Machine-learning estimates, not calculations

Compound & Space group & Case & Method & Result \\
\hline
HfO2 & Pca21 & Mn_Hf-Mg_Hf & ML-HSE06 & association energy for Mg_Hf (q = -2) + Mn_Hf (q = +1) → (Mg_Hf–Mn_Hf) (q = -1) (isolated defects minus complex) 0.65 eV \\
wurtzite GaN & P63mc & B on Ga's site next to interstitial Mn & ML-estimated HSE06 & association energy for B_Ga (q = 0) + Mn_i (q = 0) → (B_Ga–Mn_i) (q = 0) (isolated defects minus complex) 1.07 eV \\
3C-SiC & F-43m & Be on Si's site next to interstitial K & surrogate HSE06 & association energy for neutral defects (isolated defects minus complex) 2.97 eV \\
m-ZrO2 & - & P_O-Al_Zr & ML-HSE06 & association energy for Fermi level at the host's own trapped hole's level (isolated defects minus complex) 2.32 eV \\
diamond cubic Si & Fd-3m & Bi on Si's site next to interstitial vanadium (V, which isn't a vacancy) & estimated HSE06 & association energy for E_F at midgap (isolated defects minus complex) -0.15 eV \\
wurtzite ZnO & - & Si_Zn-Ca_Zn & surrogate HSE06 & association energy for E_F at midgap (isolated defects minus complex) 0.14 eV \\
β-Ga2O3 & C2/m & F on O's site next to interstitial Na & ML-HSE06 & association energy for neutral defects (isolated defects minus complex) -0.34 eV \\
sinoite (Si2N2O) & - & C_i-S_O & ML-predicted HSE06 & association energy for S_O (q = 0) + C_i (q = +2) → (S_O–C_i) (q = +2) (isolated defects minus complex) 0.84 eV \\